# Values estimated by a neural network for real and hypothetical materials (not simulated directly)

- tetragonal Ba2Ga5AgO10 [P4/mmm]: ML-HSE06+D3 estimated VBM–CBM gap 3.31 eV
- orthorhombic Al6In2CoCu4Ni2Rh [Pmn21]: ML-HSEsol estimated VBM–CBM gap 0.00 eV
- CaLaAgTe3 [Cmcm]: ML-HSE06 hybrid DFT estimated VBM–CBM gap 1.55 eV
- trigonal GaSnSbO6 [P-31c]: ML-HSE06 hybrid DFT estimated VBM–CBM gap 3.17 eV
- Ga2Se2ICl [Cm]: ML-HSE06 hybrid DFT estimated VBM–CBM gap 2.46 eV
- Cu7Re2S6Br15 [Cm]: ML-HSE06 hybrid DFT estimated VBM–CBM gap 1.38 eV
- Sr3SiBi4 [P23]: ML-HSE06 hybrid DFT estimated VBM–CBM gap 0.65 eV
- monoclinic TlPu2F8 [C2/m]: ML-HSE06 hybrid DFT estimated VBM–CBM gap 0.00 eV